A fitted model's guesses for known or invented materials (not first-principles results)

Y2MgSiO6 [P21/c, monoclinic] by ML-r2SCAN+U -> mass-specific isochoric heat capacity at 298 K 0.55 J/g·K
Y17FeMo6O36 [P1, triclinic] by ML-r2SCAN+U -> mass-specific isochoric heat capacity at 298 K 0.44 J/g·K
Bi2SbSe3 [P-3m1] by ML-DFT (r2SCAN) -> mass-specific isochoric heat capacity at 298 K 0.19 J/g·K
Ce3AlCrS7 [P21, monoclinic] by ML-DFT (r2SCAN) -> mass-specific isochoric heat capacity at 298 K 0.38 J/g·K
SrPtBi [F-43m, cubic] by ML-r2SCAN+rVV10 -> mass-specific isochoric heat capacity at 298 K 0.15 J/g·K
Ca2Al2SiO7 [P21, monoclinic] by ML-DFT (r2SCAN) -> mass-specific isochoric heat capacity at 298 K 0.75 J/g·K
LaBO2Te [Cmc21, orthorhombic] by ML-DFT (r2SCAN) -> mass-specific isochoric heat capacity at 298 K 0.30 J/g·K
BaLa6TiTe2O10 [P-1] by ML-DFT (r2SCAN) -> mass-specific isochoric heat capacity at 298 K 0.30 J/g·K
Mg(AsF6)F [P-1, triclinic] by ML-DFT (r2SCAN) -> mass-specific isochoric heat capacity at 298 K 0.75 J/g·K
TiNb2Pt [P42/mmc, tetragonal] by ML-DFT (r2SCAN) -> mass-specific isochoric heat capacity at 298 K 0.22 J/g·K
YCoO3 [Pnma] by ML-DFT (r2SCAN) -> mass-specific isochoric heat capacity at 298 K 0.48 J/g·K
CdBi2S2O4F12 [P-1, triclinic] by ML-r2SCAN+U+rVV10 -> mass-specific isochoric heat capacity at 298 K 0.46 J/g·K
CdSe [P63/mmc, hexagonal] by ML-DFT (r2SCAN) -> mass-specific isochoric heat capacity at 298 K 0.25 J/g·K
Cu10Ga4O9 [P42/nmc] by ML-DFT (r2SCAN) -> mass-specific isochoric heat capacity at 298 K 0.45 J/g·K
BaLuHO2 [P3221, trigonal] by ML-DFT (r2SCAN) -> mass-specific isochoric heat capacity at 298 K 0.27 J/g·K
RbCr(SeO4)2 [P-3, trigonal] by ML-r2SCAN+U -> mass-specific isochoric heat capacity at 298 K 0.52 J/g·K
Gd3Ta3Ga12Ge3O35 [P312] by ML-DFT (r2SCAN) -> mass-specific isochoric heat capacity at 298 K 0.40 J/g·K
Nb4ITe4 [Pbam, orthorhombic] by ML-r2SCAN+rVV10 -> mass-specific isochoric heat capacity at 298 K 0.21 J/g·K
LaY5In3 [P63/mcm, hexagonal] by ML-DFT (r2SCAN) -> mass-specific isochoric heat capacity at 298 K 0.24 J/g·K
RbNaZn2P2 [P-3m1, trigonal] by ML-r2SCAN+rVV10 -> mass-specific isochoric heat capacity at 298 K 0.46 J/g·K
Al8FeCoCO13 [P312, trigonal] by ML-DFT (r2SCAN) -> mass-specific isochoric heat capacity at 298 K 0.72 J/g·K
Tl5AuF4 [Cm, monoclinic] by ML-DFT (r2SCAN) -> mass-specific isochoric heat capacity at 298 K 0.19 J/g·K
Mg4(CN2)N2 [Pnma, orthorhombic] by ML-DFT (r2SCAN) -> mass-specific isochoric heat capacity at 298 K 1.0 J/g·K
AsCuO4 [I41md, tetragonal] by ML-r2SCAN+U -> mass-specific isochoric heat capacity at 298 K 0.53 J/g·K